This document contains no calculations or measurements, only machine-learned estimates of what each named method would give. Some random noise has been added.

With exchange and correlation described by ML-estimated hybrid DFT (HSE06), the neutral-interstitial binding energy for the complex formed when the Ru_i defect joins a vacant site bordered by three Be in substitutional positions in elemental silicon-I is 2.6 eV.
System: the titanium–niobium complex (Ti(Ge)–Nb(Ge)) in α-Ge; functional: ML-estimated hybrid DFT (HSE06); binding energy (positive if they attract) (between neutral defects): about 0.71 eV.
The entry for a vacancy decorated with one Al and three Te on adjacent substitutional sites in Ge (germanium) records the ML-estimated hybrid DFT (HSE06) total neutral-cluster binding energy as 7.19 eV.
The ML-estimated hybrid DFT (HSE06) value of the complex binding energy for neutral defects (energy released on pairing) for Na on Si's site next to Zn on Ge's site in zinc-blende SiGe (F-43m, an ordered alloy) is about 1.6 eV.
[ML-estimated hybrid DFT (HSE06)] The trap binding energy (last interstitial only, all species neutral, positive if trapped) for the Zr_i defect attached to a vacancy with four In on neighbouring lattice sites in diamond-cubic Ge is about 1.5 eV.
For reference, the ML-estimated hybrid DFT (HSE06) pair binding energy (positive = bound) for neutral defects for the Fe_Si–Pt_i complex in zinc-blende Si0.5Ge0.5 (ordered arrangement of the alloy atoms) is 1.72 eV.
This section concerns the Pd(i)-Zn(Ge) associate in diamond-cubic Ge (Fd-3m), whose binding energy for neutral pair from neutral constituents (energy released on pairing) in ML-estimated hybrid DFT (HSE06) is about 1.4 eV.
The entry for interstitial Mo next to interstitial Nb in diamond cubic Si (Fd-3m) records the ML-estimated hybrid DFT (HSE06) complex binding energy (neutral defects, > 0 is attractive) as about 1.23 eV.
